Q: What does ML-r2SCAN+rVV10 with HSE06 band edges give for the ZrC (100)–single-layer SnS interface (remark: this method failed a lab check)?
A: The n-type barrier height is 1.2 eV.